Ca7MnCu4Ni13 (P3m1) / ML-r2SCAN / absorption of a small sphere in water (400 to 700 nm) 21 μm²/μm³
CuSO4 (Cmcm), at 300 K / ML-r²SCAN+U / isochoric heat capacity 2.4 MJ/(m³ K)